Wherever a method is named below, the value is a machine-learned estimate of what it would give, not a calculation or measurement. Some random noise has been added.

Next is the amorphous ScTaO4/Si (001) heterointerface hosting the Cr_i defect (remark: an idealized interface; a learned potential made the glass), where ML-estimated r²SCAN puts the dopant segregation energy (best interface site relative to the semiconductor interior, negative if the interface is preferred) at -0.4 eV.
Going by ML-estimated r²SCAN, the segregation energy (best interface site versus semiconductor bulk, negative values favour pile-up) for the B_Si substitutional defect located at the Si (001)/ScSb boundary (remark: an idealized interface) should be about -1.1 eV.
The ML-estimated r²SCAN functional places the interface segregation energy (referenced to the dopant inside the semiconductor, negative if the best interface site attracts it) for one S atom in an interstitial position at the interface that SiGe (110) forms with Hf2Cu (relaxed from COD 1524980) (remark: an idealized interface) at -2.2 eV.
Method: ML-estimated r²SCAN; property: segregation energy; structure: an interstitial Zn atom at the interface between ReSi (relaxed from COD 4124670) and Si (111) (remark: an idealized interface); value: -1.2 eV.
With exchange and correlation described by ML-estimated r²SCAN, the interfacial dopant segregation energy for Ga at a site normally held by Si in the interfacial region of SrGe/Si (110) (remark: an idealized interface) is -0.5 eV.
The solute segregation energy (energy with the dopant at its preferred interface site less that with it in the semiconductor) obtained with ML-estimated r²SCAN for an extra Ti atom between lattice sites located at the Si (001)/LaGa2 (relaxed from COD 8101139) boundary (remark: an idealized interface) is -1.1 eV.
Estimated segregation energy (best interface site versus semiconductor bulk, negative values favour pile-up) for the Sb_Si substitutional defect at the boundary between Si (001) and a film of amorphous Sn0.6Zn0.4O1.6 (remark: an idealized interface; a learned potential made the glass) (ML-estimated r²SCAN): -1.05 eV.
